Calculated results with some random noise added

With approximate HSE06, we obtain for the nitrogen self-interstitial in wurtzite AlN (P6_3mc) a (3+/2+) defect level below the bottom of the conduction band of 5.53 eV.
With approximate HSE06, we obtain for a defect pair of substitutional nitrogen on the oxygen site and substitutional titanium on the gallium site in β-Ga2O3 (remark: N_O–Ti_Ga(+5) may not be converged; N_O–Ti_Ga(+4) may not be converged; the host may rearrange around N_O–Ti_Ga(+5)) a (5+/4+) defect level below the bottom of the conduction band of 3.25 eV.
With approximate HSE06, we obtain for Li on Be's site next to a vacancy of Be in wurtzite BeO (P63mc) (remark: Li_Be–v_Be(+2) can rearrange into a lower defect; the host may rearrange around Li_Be–v_Be(+2); Li_Be–v_Be(+1) can rearrange into a lower defect; Li_Be–v_Be can rearrange into a lower defect) a (2+/+) defect level below the bottom of the conduction band of 9.5 eV.
With approximate HSE06, we obtain for S on Si's site next to Te on Si's site in diamond cubic Si (Fd-3m) a (2+/+) defect level below the bottom of the conduction band of 0.26 eV.
Calculations on a defect pair of substitutional silicon on the antimony site and a vacancy on the antimony sublattice in GaSb-I with approximate HSE06 (remark: Si_Sb–v_Sb(-2) can rearrange into a lower defect; the host may rearrange around Si_Sb–v_Sb(-2); Si_Sb–v_Sb can rearrange into a lower defect) yield a (0/2-) defect level below the bottom of the conduction band of 0.9 eV.
With approximate HSE06, we obtain for a defect pair of substitutional fluorine on the oxygen site and a vacancy on the oxygen sublattice in HfSiO4 (I4_1/amd) a (3+/+) defect level below the bottom of the conduction band of 3.68 eV.
Calculations on a defect pair of substitutional silicon on the yttrium site and substitutional silicon on the yttrium site in cubic Y2O3 (Ia-3) with approximate HSE06 (remark: the host may rearrange around Si_Y–Si_Y(0)) yield a (2+/0) defect level below the bottom of the conduction band of 1.51 eV.
With approximate HSE06, we obtain for a defect pair of substitutional carbon on the oxygen site and substitutional carbon on the oxygen site in sapphire (Al2O3) (remark: C_O–C_O(-4) may not be converged; a level of C_O–C_O may be missing) a (2-/4-) defect level below the bottom of the conduction band of 1.82 eV.